Au4LaNi2Sr2(100) surface in C2/m, no. 12 / ML-r2SCAN / work function: 3.2 eV